Estimates, from a fitted model

Each compound, then its ML-estimated atomic volume Ω [Å³]
Ba3SmIn0.01Ru1.99O9 = 14.72
Sr4V2Co2Cu9O20 = 12.46
YbMnGeO5 = 11.92
AsIr = 15.71
RbPbCO3F = 17.00
K3Mn3GdSe9O30 = 15.13
Mo4H8Cs2O13 = 13.35
Ga3Cu5O9F = 10.60